* film of tetragonal Nb4N5(001) on orthorhombic SrNbO3(010): ML-r2SCAN+rVV10 (remark: this method failed a lab check) work per unit area to separate the interface into two free surfaces 3.2 J m⁻²
* Pa-3 RuTe2(100) on I4/mmm SrO2(001), fit 2: ML-r2SCAN+rVV10 (remark: this method failed a lab check) work per unit area to separate the interface into two free surfaces 0.4 J m⁻²